Mo deposited on AlGaAs₂(110) / ML-r²SCAN / specific interface energy γ_i 1.39 J/m²
GaP channel with an amorphous Ge₀.₅Nb₀.₅O₁.₃₇N₀.₅₉ dielectric / ML-r2SCAN with hybrid band edges (remark: a learned potential made the glass; this method failed a lab check) / CBO (insulator relative to the semiconductor) 0.13 eV
AgPd₂PtS₄ (P4₂/m) / ML-HSE06 / estimated energy gap 0.05 eV
I4/mmm In(110) on Fm-3m YN(100) / ML-r2SCAN+rVV10 (remark: this method failed a lab check) / interface separation energy 1.02 J/m²
strontium molybdate(VI) (P2₁/c), Na-for-Sr substitution, optimal growth conditions for forming the defect / ML-r2SCAN with HSE06 band edges (remark: further charges may be stable) / E_form (E_F at midgap) 0.55 eV
Nb₃MnB₄ (Pmm2) / ML-r²SCAN / bulk modulus B 255 GPa
Hf6CO2Y3 (C2/m) / ML-r²SCAN / rigidity modulus 67 GPa
(100)-oriented Be₁₆Ge₁₅CAs₃₂ surface (P-4) / ML-r²SCAN / surface energy 1.02 J/m²
RhTe₂/1L PtSe₂ junction / ML-r2SCAN+rVV10 with HSE06 band edges (remark: this method failed a lab check) / Schottky barrier Φ_n 0.83 eV
Ta32B8C3N21 (Cc), (010) surface / ML-r²SCAN / surface energy 2.79 J/m²
Hf-Zr-Si-Y-O glass (cation ratio Hf:Zr:Si:Y = 41:30:16:13) / ML-r²SCAN (remark: a learned potential made the glass) / total dielectric constant (electronic + ionic) 17.4
Hf₃Rh₅ deposited on Si(001) / ML-r²SCAN / specific interface energy γ_i 0.25 J/m²
CuGaAs₂Cl₄ (P1) / ML-r2SCAN+rVV10 / estimated energy gap 1.85 eV
K4ZnU3O12 (Im-3m), (100) surface, from the bulk band edges / ML-r²SCAN / valence band maximum below the vacuum level 4.37 eV
a-SiO₂/a-HfO₂ (oxide layer: 75% Po + 25% Lu) / ML-r²SCAN (remark: a learned potential made the glass; this method failed a lab check; the HfO2 is largely crystalline) / Vth change -0.772 V
Ti-Si-Ga-Ge-O glass (cation ratio Ti:Si:Ga:Ge = 32:31:24:13) / ML-r2SCAN with HSE06's shift (remark: a learned potential made the glass; this method failed a lab check) / estimated optical band gap (Tauc) 4.53 eV